Rough figures, taken from calculations and perturbed at random.

For the binding energy of the complex (F_O[1+] + v_Zn[0] ⇌ (F_O–v_Zn)[1+], energy cost of separating the pair) for F_O-v_Zn in wurtzite zinc oxide, the approximate r2SCAN value is 0.45 eV.
In approximate HSE06 (VASP, unrelaxed, k points: 2), the change in electron Schottky barrier height associated with an amorphous Ti0.50(Si,Ge)0.50 contact on Si0.5Ge0.5 (sample 2) with Ga in place of the plane-2 Si atom at site 2 (adjacent to 1 Ti, 2 Ge and 2 Si) is 0.3 eV.
Property: binding energy of the complex (C_Si[0] + N_i[1+] ⇌ (C_Si–N_i)[1+], energy cost of separating the pair); system: C_Si-N_i in 4H-silicon carbide (P63mc) (remark: C_Si–N_i(+1) can rearrange into a lower defect; the host may rearrange around C_Si–N_i(+1); C_Si–N_i can rearrange into a lower defect; N_i can rearrange into a lower defect); approximate r2SCAN value: 2.25 eV.
Note on vacancy-mediated In diffusion on the Ti sublattice in Ti (titanium) (P63/mmc, hcp): binding energy between a solute atom and a vacancy (positive if favourable) with approximate r2SCAN is 0.1 eV.
The approximate HSE06 + SOC value of the CBM of In0.3125Ga0.6875As0.1875P0.8125 relative to In0.6875Ga0.3125P for the InxGa1−xP (x = 0.6875)–In0.3125Ga0.6875As0.1875P0.8125 heterointerface on a (001) GaAs substrate is 0.28 eV.
According to approximate r2SCAN+rVV10, the ideal work of separation for a P4/mmm Sr2Nb5O9(001)/Pnma LaYO3(100) stack (remark: this method failed a lab check: work of separation) equals 1.39 J/m².
Estimated impurity segregation energy (interface minus bulk Si0.5Ge0.5) for Bi substituting for Ge or Si at the interface between Si0.5Ge0.5 and the Ge(001) substrate (incorporated dose: 0.78x10^14 at/cm2) (remark: the alloy is an ordered stand-in) (approximate r2SCAN): 0.1 eV.
The approximate r2SCAN (VASP, relaxed) value of the E_seg (bulk → site) for Se substituting for Si in plane 2 (site 2, 4 Si neighbors) at the a-Ti0.33Si0.67/Si interface, sample 1 is about -1.73 eV.
